Estimated by a model fitted to DFT

With estimated r2SCAN, we obtain for S migration by the vacancy mechanism in SiC [F-43m] (3C, on C's site, paired with a vacancy of C, charge 0) a long-range migration barrier of 4.22 eV.
Calculations on As_i [+1] in wurtzite ZnO with ML-HSE06 yield a rate-limiting migration barrier of 0.92 eV.
With ML-predicted r2SCAN, we obtain for Y migration by the vacancy mechanism in Au [Fm-3m] (fcc, on Au's site, paired with a vacancy of Au) a migration barrier of 0.93 eV.
With estimated r2SCAN, we obtain for C on O moving with a neighbouring V_O [-2] in Ga2O3 [C2/m] (β-phase) a migration enthalpy of 3.57 eV.
With ML-r2SCAN, we obtain for the +1 state of F(As) diffusing via V(As) in GaAs (zinc-blende) a migration enthalpy of 2.44 eV.
With estimated r2SCAN, we obtain for interstitial Si diffusion in La2O3 [P-3m1] (hexagonal, charge -2) a migration barrier of 1.14 eV.
Calculations on interstitially diffusing P carrying total charge +3 in polar orthorhombic HfO2 with ML-estimated r2SCAN yield a migration barrier of 1.44 eV.
Calculations on Zr interstitial in the +4 charge state in CaF2 [Fm-3m] (fluorite-type) with ML-predicted r2SCAN yield a migration barrier of 2.91 eV.